Yb$_2$SrLaAl$_3$O$_{10}$'s ML-estimated elastic modulus E is 258 GPa.
MnGe$_2$'s ML-estimated elastic modulus E is 172 GPa.